Estimates from a network trained on simulations for real and hypothetical materials

Within ML-DFT-r2SCAN, a-Cu47Nb53 (remark: a learned potential made the glass; the modulus is about 15% above a fully relaxed glass's) is found to have an elastic modulus (E) of 108 GPa.
Within ML-r²SCAN+rVV10, Cmcm Hf3AlN(001) deposited on Fm-3m PbSe(110), fit 2 (remark: this method failed a lab check) is found to have an interface separation energy of 1.95 J/m2.